The numbers that follow are not calculations or measurements: all are machine-learned estimates of what the specified method would give. Some random noise has been added.

Estimated interfacial dopant segregation energy for Sc at an interstitial site at the interface of Ge(001) with an overlayer of Zn (remark: an idealized interface) (estimated r2SCAN): -2.5 eV.
With exchange and correlation described by estimated r2SCAN, the segregation energy per dopant atom for Zn substituting for Si at the interface of Be on Si(110) (remark: an idealized interface) is about -2.13 eV.
The value we adopt for the estimated r2SCAN interfacial segregation energy of the amorphous Al0.9Mg0.1O1.45/SiGe(001) heterointerface hosting an extra Au atom between lattice sites (remark: an idealized interface; a learned potential made the glass) is -1.8 eV.
Our estimated r2SCAN estimate of the energy of segregation (dopant at the optimal interface site minus dopant in the semiconductor) for Sn occupying one Si site at the plane of contact between amorphous Ta0.6Si0.4O2.3 and Si(001) (remark: an idealized interface; a learned potential made the glass) is about 0.0 eV.
With the estimated r2SCAN functional, the bulk-to-interface segregation energy for a single C atom replacing Si at the Si(001) face beneath a layer of Pb (remark: an idealized interface) works out to -0.26 eV.
For In occupying one Si site at the plane of contact between HfRh3 and Si(110) (remark: an idealized interface), we find the estimated r2SCAN energy of segregation (dopant at the optimal interface site minus dopant in the semiconductor) to be -2.2 eV.
In the estimated r2SCAN description of the Se-on-Si substitution at the interface of SiGe(110) with an overlayer of Pt3Si (remark: an idealized interface), the segregation energy (energy change on moving the dopant from inside the semiconductor to its most stable interface site) is about -2.6 eV.
Estimated r2SCAN predicts the segregation energy per atom (most stable interface position minus a position inside the semiconductor) for the Na interstitial at the interface that Si(111) forms with CuAl (relaxed from COD 9017528) (remark: an idealized interface) to be -0.8 eV.
For a system consisting of the W_i defect where Ca meets Si(110) (remark: an idealized interface), the estimated r2SCAN minimum segregation energy (interface minus semiconductor interior, at the most favourable site) is about -2.4 eV.
For the C_Si substitutional defect in the interfacial region of Nb5Si3/SiGe(001) (remark: an idealized interface), the segregation energy (final minus initial energy as the dopant leaves the semiconductor interior for the best interface site) expected from estimated r2SCAN is -1.64 eV.
Estimated r2SCAN puts the segregation energy (best interface site versus semiconductor bulk, negative values favour pile-up) for the Te_Si substitutional defect at the interface that SiGe(001) forms with NiAs (remark: an idealized interface) at -2.4 eV.
Within estimated r2SCAN, the segregation energy per atom (most stable interface position minus a position inside the semiconductor) for the Au_i defect in the interfacial region of RhSi/Si(001) (remark: an idealized interface) comes to -2.5 eV.
If you need the segregation energy (final minus initial energy as the dopant leaves the semiconductor interior for the best interface site) for substitutional Se on the Si site at the V3Sn (relaxed from COD 1540204)/Si(111) interface (remark: an idealized interface), estimated r2SCAN gives about -1.9 eV.
The estimated r2SCAN result for the segregation energy (minimum dopant energy over interface sites minus its energy within the semiconductor) of Ge on a host lattice site at an interface site in the Y/Si(110) stack (remark: an idealized interface) is -0.31 eV.
